A fitted model's guesses for known or invented materials (not calculations)

Calculations on the (100) surface of CsCrUO₆ (space group P2₁/c, No. 14) (from the bulk band edges) with ML-r2SCAN+U yield an ionization potential of 4.66 eV. Calculations on the (110) surface of Lu₂Be₂Ag₉Au (space group Fm3̄m, No. 225) with ML-DFT-r2SCAN yield a surface energy of 1.19 J/m². Calculations on Rb9ZnH5Se3 (space group P-1) with ML-DFT-HSE06 yield a predicted band gap of 3.43 eV. Calculations on K₂CdCl₄ (space group Pbam, No. 55) with ML-DFT-HSE06 yield a predicted band gap of 5.10 eV. With ML-r2SCAN+rVV10, we obtain for CoZn₂Sn (space group P4₂/mnm, No. 136) a bulk modulus of 108 GPa. With ML-DFT-HSE06, we obtain for K₂GeOS₂ (space group C2/m, No. 12) a predicted band gap of 4.09 eV. Calculations on a cubic Pd₁₃Te₃(100)/rhombohedral zinc hexafluorostannate (011̄2) stack with ML-r2SCAN+rVV10 with HSE06 band edges (remark: this method failed a lab check) yield an electron barrier of 0.14 eV. Calculations on amorphous Fe60Sr27Si13 with ML-DFT-r2SCAN (remark: a learned potential made the glass) yield a formation energy of 0.07 eV/atom. With ML-r2SCAN+rVV10, we obtain for Cu6Ga6Te5Se7 (space group P1) an energy of formation of -0.44 eV per atom. Calculations on LuPb on a-ZrO₂ with ML-DFT-r2SCAN (remark: a learned potential made the glass; this method failed a lab check) yield an effective work function of 3.52 eV. With ML-r2SCAN+rVV10, we obtain for the (010) surface of Ag₂O(NO₃)F (space group Pm, No. 6) an ionization potential of 6.31 eV. Calculations on NaTiCl3 (space group P1) with ML-DFT-HSE06 yield a predicted band gap of 2.57 eV.